Y12Ga3MoPt8 (space group P-1, No. 2) by ML-r2SCAN => states at Fermi level 0.555 per eV per atom